These calculated values have been blurred a little, so none is exact

| Crystal | Case | Method | Remark | Binding energy of the neutral pair [eV] |
|---|---|---|---|---|
| monoclinic HfO2 | Lu on Hf's site next to Sr on Hf's site | approximate HSE06 | the host may rearrange around Lu_Hf–Sr_Hf(0); the host may rearrange around Sr_Hf(0) | 0.4 |